Machine-learning estimates, not calculations

With ML-estimated r²SCAN, we obtain for W_i migration in cuprite Cu2O (net charge +6) a migration barrier of 1.56 eV.